# Neural-network predictions for possibly hypothetical materials

formula, symmetry, case, functional, ionization potential [eV]
(001)-oriented C7H14Na2N4S2 surface, P-1, from the bulk band edges, ML-r2SCAN+rVV10, 5.5